Task: estimate the ML-DFT-r2SCAN result for CaPd6Sb4 (space group P-6m2).
Answer: elastic modulus c44 24.1 GPa